Right, the ML-estimated Young's modulus of Mn1.076Ru1.614Fe0.62Ge is 236 GPa. ML-estimated Young modulus of Fe0.99Ir0.01Si is 274 GPa at RT.